Estimates, from a fitted model

# ML-estimated band gap [eV]; ML-estimated Vickers hardness [HV]; ML-estimated Debye θ [K]
Hf0.05Zr0.95Se2: 1.1 175 218
NdCsCdSe3: 2.5 153 163
Sr2SiIrO6: 1.0 1192 397
GePbS2.98Se0.02: 2.4 151 201
Ge6CoBrO7: 2.5 466 304
Rb0.7Cs0.3Re3S4Br2: 2.0 184 142
Na2Cd0.95Hg0.05GeSe3S: 2.5 150 203
CuHo5ON3H5I: 2.3 684 320